Estimates, from a fitted model

# ML-estimated band gap energy [electron-volts]; ML-estimated atomic volume Ω [Å³]
As3B4Gd3O18 | 5.61, 11.36
Cs3Nb9Te3.94Se0.06O32 | 3.32, 15.46
Cd2InO6Ta | 3.26, 12.53
BaCeS3Tl | 2.12, 29.3
Cd0.94Hg0.06O | 2.35, 13.14
Li0.12Na1.88CoNiO4 | 0.92, 9.98
ZnRu3O6 | 0.48, 10.57
LaScSe3 | 1.33, 25.2
Co0.96Cr0.04Sb3 (#204) | 0.23, 23.1
MnIn2NiS5 | 1.37, 20.0
I3O13RbTa2 | 3.78, 16.33
CsSmSe2 | 2.89, 33.3
Ba1.594Zn0.13H2.447F | 3.40, 18.11
CaGe4In2Ir4 | 0.26, 18.42
Bi1.46Sc0.54YO4Cl | 2.63, 15.96
Cl3MoO6Pr3 | 3.05, 15.99
In3S6Y | 1.27, 22.1
Li0.73ZnCu1.27SnS4 | 1.75, 20.4
BaDyRbSe3 | 2.89, 32.0
FeIn2OS3 | 1.40, 20.1
Zr0.75Hf0.25SiO4 (#141) | 7.03, 10.95
Se7Zn4 | 1.85, 21.3
Cu0.9Hg0.1TaN2 (#166) | 1.53, 12.14
CuHfLiSe3 | 1.18, 20.4
BrCs3O4W | 4.76, 26.3
KN2O8Sb | 3.76, 14.13
HgSe4SiSr | 2.59, 27.1
In2FeO3.64Te0.36 (#227) | 1.62, 13.87
Ni0.01Fe0.99Se2 | 0.94, 16.58
Ag0.4Li0.6AlO2 | 4.20, 9.89
Sn2O1.5S1.5 | 1.65, 19.72
In0.01TeGe0.99 | 0.67, 27.3